Machine-learning estimates, not calculations

1. monoclinic MoO2(10-1)/trigonal Li2CeP2(0001) interface: estimated r²SCAN+rVV10 (remark: this method failed a lab check: work of separation) interfacial work of separation 0.89 J m-2
2. Cmcm YSi(111) on Fm-3m Rb2S(111): estimated r²SCAN+rVV10 (remark: this method failed a lab check: work of separation) interfacial work of separation 0.38 J m-2
3. Nb(110)/O-terminated PtCoO2(0001) interface: estimated r²SCAN+rVV10 (remark: this method has passed no lab check, and failed one on pairs that react) interfacial work of separation 5.03 J m-2
4. hexagonal NdGa2(10-11)/tetragonal Pd4Se(100) interface: estimated r²SCAN+rVV10 interfacial work of separation 3.55 J m-2
5. cubic Ta(110)/tetragonal TiAl(001) interface: estimated r²SCAN+rVV10 interfacial work of separation 5.12 J m-2
6. cubic YbIn(111)/trigonal Mg3Sb2(10-11) interface: estimated r²SCAN+rVV10 (remark: this method failed a lab check: work of separation) interfacial work of separation 1.09 J m-2
7. orthorhombic IrSi(011)/trigonal Ti2O(01-11) interface: estimated r²SCAN+rVV10 interfacial work of separation 3.57 J m-2
8. cubic ThSe(100)/cubic CuAu3(110) interface: estimated r²SCAN+rVV10 interfacial work of separation 2.38 J m-2
9. cubic ScF3(100)/cubic CaSe(100) interface: estimated r²SCAN+rVV10 interfacial work of separation 0.6 J m-2
10. cubic GaP(100)/tetragonal Ba2PbO4(001) interface: estimated r²SCAN+rVV10 interfacial work of separation 1.08 J m-2
11. I4/mmm TiAl3(001) on I-42d CuInS2(101): estimated r²SCAN+rVV10 (remark: this method failed a lab check: work of separation) interfacial work of separation 2.17 J m-2
12. tetragonal NbGa3(112)/monoclinic In6S7(001) interface: estimated r²SCAN+rVV10 (remark: this method failed a lab check: work of separation) interfacial work of separation 1.04 J m-2
13. triclinic Mg2V2O7(001)/triclinic Bi4O7(010) interface: estimated r²SCAN+rVV10 interfacial work of separation 0.89 J m-2
14. Fm-3m TiN(100) on Pm-3m LaSn3(100): estimated r²SCAN+rVV10 interfacial work of separation 1.11 J m-2
15. cubic VTc(110)/orthorhombic SrHfO3(001) interface: estimated r²SCAN+rVV10 (remark: this method failed a lab check: work of separation) interfacial work of separation 2.17 J m-2
16. Sr(111) on TaN-ended TaN(10−11) (tungsten carbide structure): estimated r²SCAN+rVV10 (remark: this method has passed no lab check, and failed one on pairs that react) interfacial work of separation 2.2 J m-2